Values estimated by a neural network for real and hypothetical materials:

With ML-DFT-r2SCAN, we obtain for SrTi2 (space group Cmcm) a spectral reflectance R(λ) at 450 nm of 54.1 %.
Calculations on PmNi3Ge2 (space group P6/mmm) with ML-DFT-r2SCAN yield a spectral reflectance R(λ) at 450 nm of 42.2 %.
Calculations on BaSr2Zn4 (space group Immm) with ML-DFT-r2SCAN yield a spectral reflectance R(λ) at 450 nm of 59.5 %.
Calculations on AuSSe2 (space group I4/mmm) with ML-DFT-r2SCAN yield a spectral reflectance R(λ) at 450 nm of 76.2 %.